Surrogate-model predictions for possibly hypothetical materials

[ML-DFT (r2SCAN)] Ra2YbNbO6 (Pnma, #62): isotope-pure κ_ph at T = 300 K, averaged over directions (BTE, r2SCAN) = 2.62 W/m-K
[ML-r²SCAN+rVV10] PbInSeI (R3m, #160), temperature: 300: isotope-pure κ_ph at T = 300 K, averaged over directions (BTE, r2SCAN) = 0.72 W/m-K
[ML-r²SCAN+rVV10] Y3AlTe6 (Cmc2_1, #36): isotope-pure κ_ph at T = 300 K, averaged over directions (BTE, r2SCAN) = 1.68 W/m-K
[ML-r²SCAN+rVV10] Ga4Te3S (P6_3mc, #186): isotope-pure κ_ph at T = 300 K, averaged over directions (BTE, r2SCAN) = 10.7 W/m-K
[ML-DFT (r2SCAN)] MgTeO4 (P2/c, #13), at a temperature of 300 K: phonon thermal conductivity of the isotopically pure crystal = 13.0 W/m-K
[ML-DFT (r2SCAN)] MnPd2F6 (C2/m, #12), at a temperature of 300 K: phonon thermal conductivity of the isotopically pure crystal = 4.6 W/m-K
[ML-DFT (r2SCAN)] Y3AuO6 (P-31m, #162): isotope-pure κ_ph at T = 300 K, averaged over directions (BTE, r2SCAN) = 6.7 W/m-K
[ML-DFT (r2SCAN)] NaHoSe2 (P21/c), at 300 K: phonon thermal conductivity of the isotopically pure crystal = 2.12 W/m-K